Values estimated by a neural network for known or invented materials

When a tetragonal SnO2(110)/cubic SrTiO3(100) heterostructure is calculated with ML-r2SCAN+rVV10 with HSE06 band edges, the ΔE_v (SnO2 relative to SrTiO3) is -0.78 eV.